Q: What does ML-RPBE give for the (0001) surface plane of hexagonal AlY$_{3}$Si$_{5}$ (P-62m, #189)?
A: The energy of carbon adsorption with the revised Perdew–Burke–Ernzerhof (RPBE) functional is 2.68 eV.

Task: estimate the ML-r2SCAN result for the (101) surface of CrSn2 (I4/mcm).
Answer: *H$_{2}$O adsorption energy ΔE from r2SCAN -0.48 eV

Task: estimate the ML-RPBE result for a (101) slab of orthorhombic SmSc2Ge2 (Pmmm, no. 47).
Answer: energy of chlorine adsorption with the revised Perdew–Burke–Ernzerhof (RPBE) functional -2.81 eV

Q: What does an ML model of the study of adsorption in HSE06+D4 (starting from r²SCAN's structures) give for the (010) surface plane of orthorhombic Pd$_{2}$Y$_{6}$S$_{3}$ (Cmcm, #63)?
A: The adsorption energy E$_{ads}$ of CO calculated using HSE06 with the D4 dispersion correction is -2.31 eV.